These calculated values have been blurred a little, so none is exact

When a single Ba atom replacing Hf with the Sn-on-Hf substitution as its nearest neighbour in monoclinic HfO2 is calculated with approximate HSE06 (remark: some electrons of Ba_Hf–Sn_Hf(-4) may be the host's own; the host may rearrange around Ba_Hf–Sn_Hf(-4)), the transition level above valence band (-2/-4) is 4.85 eV. We ran approximate r2SCAN on Si_i carrying total charge +4 in tetragonal ZrO2 (remark: The lowest form's or the saddle's largest moves, in the smaller cell and then in HSE06, add up to over 0.8 Å, so HSE06's value is less sure) and found that its hopping barrier for long-range diffusion (in all three dimensions) is 2.44 eV. We ran approximate HSE06 on the 1NN complex of B substituting for Si with a vacancy left by a missing C atom in 4H-SiC and found that its neutral-state association energy is 3.88 eV. When B occupying one Ga site with B occupying one Ga site as its nearest neighbour in hexagonal GaN is calculated with approximate HSE06, the +1/0 level below the conduction band minimum is 1.94 eV.